{"formula": "Zn₈S₇Se", "sg": "F4̄3m, #216", "case": "In-on-Zn substitution (In(Zn))", "xc": "ML-r2SCAN+rVV10 with HSE06 band edges", "remark": "further charges may be stable", "transition level above valence band (+1/0) [eV]": 3.0}
{"formula": "BAs(111)A [F4̄3m]/Ba₂ZrS₄(001) [I4/mmm], fit 2", "xc": "ML-r2SCAN+rVV10 with HSE06 band edges", "valence offset (film less substrate) [eV]": 1.8}
{"formula": "SrErCuSe3", "sg": "Cmcm", "xc": "ML-r²SCAN", "static permittivity": 15}
{"formula": "Zn₆Pt₃WO₁₅(110)", "sg": "Cmc2₁, #36", "xc": "ML-r²SCAN", "surface energy [J/m2]": 1.3}
{"formula": "Ni₂BeSiTe₄", "sg": "I4̄, #82", "xc": "ML-r2SCANh", "static permittivity": 13}
{"formula": "CaPoO₃", "sg": "Pna2₁, #33", "xc": "ML-r²SCAN", "bulk modulus [GPa]": 60}
{"formula": "bilayer of Mg(OH)₂", "xc": "ML-r2SCAN+rVV10", "remark": "this method failed a lab check", "work of separation [J/m²]": 0.55}
{"formula": "C₂₀H₁₄N₂O₈", "sg": "P1̄, #2", "case": "single C ↔ H site swap, charge: 0", "xc": "ML-r²SCAN", "energy to exchange two nearby atoms [eV]": 1.3}
{"formula": "Ba₃FeSiSe₆", "sg": "Cm, #8", "xc": "ML-r²SCAN", "electronic permittivity": 5.6}
{"formula": "Os(0001)/BiOBr monolayer contact", "xc": "ML-r2SCAN+rVV10", "unrelaxed work of separation [J/m²]": 0.5}
{"formula": "LiNp(PO₄)F", "sg": "P1̄, #2", "xc": "ML-r2SCAN+U", "mean electron mass [m_e]": 19}
{"formula": "Al", "sg": "Fm3̄m, #225", "case": "isolated Ag solute atom", "xc": "ML-r²SCAN", "heat of solution from its element [eV]": 0.2}
{"formula": "SrNiF₆(112̄0) [R3̄m]/AgGaS₂(110) [I4̄2d]", "xc": "ML-r2SCAN+rVV10 with HSE06 band edges", "valence offset (film less substrate) [eV]": -3.0}
{"formula": "Si3As2Se3", "sg": "P1", "xc": "ML-r²SCAN", "electronic permittivity by r2SCAN": 7.7}
{"formula": "MoSi₂(001) [I4/mmm] on an AgInTe₂(110) [I4̄2d] substrate, fit 2", "xc": "ML-r2SCAN+rVV10 with HSE06 band edges", "remark": "this method failed a lab check", "electron barrier [eV]": 0.1}
{"formula": "SrFeGaO4", "sg": "Imma", "xc": "ML-r²SCAN", "shear modulus [GPa]": 41}
{"formula": "Ca₂MoO₄(010)", "sg": "Pbca, #61", "case": "from the bulk band edges", "xc": "ML-r2SCAN+U", "ionization energy [eV]": 4.2}
{"formula": "Mg₂ZnS₃(331̄)", "sg": "Cc, #9", "xc": "ML-r2SCAN+rVV10", "surface energy [J/m2]": 0.7}
{"formula": "Zn₃Co₁₃P₆Pd₂₀Pt₃", "sg": "I4/mmm, #139", "xc": "ML-r²SCAN", "shear modulus [GPa]": 65}
{"formula": "NiCu₆Sn₂(202̄1)", "sg": "P3m1, #156", "xc": "ML-r²SCAN", "work function [eV]": 4.5}
{"formula": "Pm-3n Cr3Si(100) on P3121 Te(10-10)", "xc": "ML-r2SCAN+rVV10", "remark": "this method failed a lab check", "work of separation [J/m²]": 2.7}
{"formula": "WB on top of AlN(0001̄)", "xc": "ML-r2SCAN with HSE06 band edges", "remark": "this method failed a lab check", "electron barrier [eV]": 2.3}
{"formula": "ZrRhAl₆(101)", "sg": "P4/mmm, #123", "xc": "ML-r²SCAN", "surface energy [J/m2]": 1.5}
{"formula": "LaPtZn", "sg": "Pnma, #62", "xc": "ML-r²SCAN", "shear modulus [GPa]": 23}
{"formula": "Cd₅CaO₆", "sg": "C2/m, #12", "xc": "ML-r²SCAN", "remark": "without LO-TO splitting", "top optical phonon [cm-1]": 463}
{"formula": "amorphous P50Zr39La11 oxide", "xc": "ML-r²SCAN", "remark": "a learned potential made the glass", "static dielectric constant": 11}
{"formula": "LiBaPuSe₃", "sg": "Ima2, #46", "xc": "ML-r2SCAN+rVV10", "bulk modulus [GPa]": 44}
{"formula": "Pt5AuP2", "sg": "Immm", "xc": "ML-r²SCAN", "plasma frequency [eV]": 4.1}
{"formula": "Mo₃Ga on top of AlGaAs₂(110)", "xc": "ML-r2SCAN with HSE06 band edges", "remark": "this method failed a lab check", "electron barrier [eV]": 0.8}
{"formula": "FrY(SeO₄)₂(0001)", "sg": "P3̄, #147", "xc": "ML-r²SCAN", "ionization energy [eV]": 6.5}
{"formula": "AsO(PO₄)", "sg": "P4/n, #85", "xc": "ML-r²SCAN", "remark": "without LO-TO splitting", "top optical phonon [cm-1]": 1160}
{"formula": "Y₄Ga₁₂Sn", "sg": "Im3̄m, #229", "xc": "ML-r²SCAN", "energy of formation [eV/atom]": -0.5}